Rough figures, taken from calculations and perturbed at random.

For the vacancy–aluminum complex (V$_{\mathrm{O}}$–Al$_{\mathrm{Sn}}$) in rutile SnO$_{2}$ (No. 136), approximate r²SCAN gives the ΔE relative to the closest pair (lowest found, q = +1, d = 4.67 Å) as about 0.89 eV.
In approximate HSE, the metastable transition level ε(4-/3-) measured down from the CBM associated with the yttrium–tungsten complex (Y$_{\mathrm{Hf}}$–W$_{\mathrm{Hf}}$) in HfZrO$_{4}$ (No. 7, atomically ordered alloy) (remark: some electrons of W_Hf–Y_Hf(-4) may be the host's own) is 0.4 eV.
Here the E(impurity at interface) − E(impurity in bulk Ge) for Si$_{0.5}$Ge$_{0.5}$ on Ge(001) with a substitutional Ga impurity (Ge or Si site) at the interface (areal density 0.78 × 10¹⁴ cm⁻²) (remark: the alloy is an ordered stand-in) is given by approximate r²SCAN as 0.0 eV.
Approximate HSE predicts the pair binding energy (> 0 is attractive) for E$_{F}$ at the CBM for an oxygen–gallium divacancy (V$_{\mathrm{O}}$–V$_{\mathrm{Ga}}$) in beta-Ga$_{2}$O$_{3}$ (remark: v_Ga–v_O can rearrange into a lower defect; v_Ga can rearrange into a lower defect) to be about 0.6 eV.
For GaS/ZrNI bilayer, the CBO (top layer relative to the bottom layer) at the approximate r2SCAN+rVV10 with HSE06 band edges level of theory is 0.9 eV.
Our approximate HSE estimate of the pair binding energy (> 0 is attractive) for Al$_{\mathrm{Hf}}$′ + V$_{\mathrm{O}}^{•}$ -> (Al$_{\mathrm{Hf}}$–V$_{\mathrm{O}}$)$^{×}$ for the vacancy–aluminum complex (V$_{\mathrm{O}}$–Al$_{\mathrm{Hf}}$) in polar orthorhombic HfO$_{2}$ (No. 29) is about 0.86 eV.
The approximate HSE06+SOC data give the CBO (second layer relative to the first layer) for an In$_{0.1875}$Ga$_{0.8125}$As$_{0.8125}$Sb$_{0.1875}$/GaAsSb (Sb content 37.5%) heterostructure, pseudomorphic on AlP$_{0.4375}$Sb$_{0.5625}$(001) as 0.2 eV.
Result for the Si-on-Si$_{0.75}$Ge$_{0.25}$(001) heterojunction with Zn incorporated on an interfacial Ge or Si lattice site (areal density 1.66 × 10¹⁴ cm⁻²) (remark: the alloy is an ordered stand-in), approximate r²SCAN level, energy to move the impurity from the Si$_{0.75}$Ge$_{0.25}$ interior to the silicon interior: about 0.21 eV.
Approximate r²SCAN predicts the energy of segregation to the interface from within Si$_{0.25}$Ge$_{0.75}$ for Na_i at the Ge/Si$_{0.25}$Ge$_{0.75}$(001) heterointerface (areal density 0.79 × 10¹⁴ cm⁻²) (remark: the alloy is an ordered stand-in) to be about 0.00 eV.
We consider Pm-3m SrTiO3(100) on Fm-3m KH(100), for which the approximate r2SCAN+rVV10 ideal work of separation (W$_{sep}$) is 1.5 J m-2.
The value we adopt for the approximate r2SCAN with HSE06 band edges Schottky barrier Φ$_{n}$ of BeAu on Si(111) (remark: this method failed its lab check) is 0.22 eV.
The approximate r²SCAN segregation energy per point defect for a Σ11(332) grain boundary in Cu with S in hole 1 and C in hole 3 and its roomy atom taken out and S for its tight atom is -0.4 eV.
